These calculated values have been blurred a little, so none is exact.

For Bi in place of As or P at the interface of In0.5Ga0.5P on GaAs(001) (1.56×10¹⁴ per cm²), approximate hybrid DFT (HSE06) gives the segregation energy (from the interior of GaAs) as about 0.00 eV.
We consider a defect pair of a Si substitutional on Y and a Ca substitutional on Y in bixbyite yttrium oxide (remark: the host may rearrange around Ca_Y–Si_Y(+2)), for which the approximate hybrid DFT (HSE06) transition level above valence band (+2/+1) is 1.03 eV.
Note on the interface of InGaP (37.5% In) with InAlP (50% In), strained to GaP<sub>0.75</sub>Sb<sub>0.25</sub> (001): hole barrier from the first layer into the second with approximate HSE06 with spin–orbit coupling is 0.0 eV.
Estimated transition level above valence band (-2/-4) for interstitial O next to interstitial O in beta-Ga2O3 (C2/m) (remark: O_i–O_i(-4) may not be converged) (approximate PBE0): 5.2 eV.
System: Ge on (110) Si with Pb substitution for either Ge or Si at the interface (1.59×10¹⁴ cm⁻²); functional: approximate hybrid DFT (HSE06); energy relative to the main interface site (in place of Ge, in the second atomic layer of Ge): about -0.04 eV.
When a defect pair of a Sn substitutional on Si and a B substitutional on Si in alpha-quartz silica (P3<sub>2</sub>21) (remark: the host may rearrange around B_Si–Sn_Si(-3); B_Si–Sn_Si(-3) may not be converged) is treated with approximate PBE0, the transition level above valence band (-1/-3) is about 6.74 eV.
For substitutional S on Ge or Si sites at the Si<sub>0.5</sub>Ge<sub>0.5</sub>/Si(111) interface (1.95×10¹⁴ cm⁻²) (remark: the alloy is an ordered stand-in), the segregation energy (from the interior of Si) expected from approximate hybrid DFT (HSE06) is -0.10 eV.
In this work, the transition level above valence band (0/-1) for a defect pair of a Sn substitutional on In and a C substitutional on O in cubic indium oxide (remark: at or just beyond a band edge in HSE06) at the approximate DFT (r2SCAN) level is about 1.90 eV.
The short answer is that the approximate DFT (r2SCAN) valence band offset (Si0.75Ge0.25 less Si) for the Si<sub>0.75</sub>Ge<sub>0.25</sub>/Si(001) interface (remark: the alloy is an ordered stand-in) is about 0.27 eV.
The table lists the approximate hybrid DFT (HSE06) binding energy (positive if they attract) (between neutral defects) for a defect pair of a vacant As site and a Mg substitutional on Ga in GaAs (gallium arsenide) (remark: v_As can rearrange into a lower defect) as about 1.9 eV.
The segregation energy from the bulk obtained with approximate HSE06 with spin–orbit coupling for In substituting for Si in atomic plane 4 of the interface between amorphous Ti<sub>0.50</sub>(Si,Ge)0.50 and Si<sub>0.5</sub>Ge<sub>0.5</sub> (site 1, coordinated by 2 Ge and 2 Si, sample 17) is -0.4 eV.
As for platinum containing dissolved iodine at 450 kelvin, the segregation energy at the deepest site with approximate DFT (r2SCAN) comes out at about -1.62 eV.
For the valence offset (film less substrate) for P4/mbm RbAlF4(001) on P-1 HfZrO4(001) [baddeleyite (001)], the approximate r²SCAN+rVV10 with HSE06 band edges value is 0.6 eV.
The approximate DFT (r2SCAN) result for the upper bound on the migration barrier (in all three dimensions) of Ca migration by the interstitial mechanism in TiO2 (P42/mnm, rutile, charge +2) (remark: The test that the top is a first-order saddle didn't settle) is 1.9 eV.
Within the approximate hybrid DFT (HSE06) approximation, the transition level above valence band (-1/-2) for Ga on Al's site next to a vacancy of O in θ-Al2O3 (C2/m) takes the value 6.25 eV.
The approximate DFT (r2SCAN) prediction for the free energy of segregation to grain boundaries of rhodium containing dissolved nickel at 450 kelvin is -0.25 eV.
Estimated migration barrier (in all three dimensions) for Ge diffusing interstitially in cuprite cuprous oxide (Pn-3m, neutral) (remark: The lowest form's or the saddle's largest moves, in the smaller cell and then in HSE06, add up to over 0.8 Å, so HSE06's value is less sure) (approximate hybrid DFT (HSE06)): about 0.40 eV.
Evaluating the binding energy (positive if they attract) (between neutral defects) for a defect pair of a native O interstitial and a Sn substitutional on Ga in InGaZnO<sub>4</sub> (IGZO) (P2/m, chemically ordered alloy) with approximate hybrid DFT (HSE06) gives 0.57 eV.
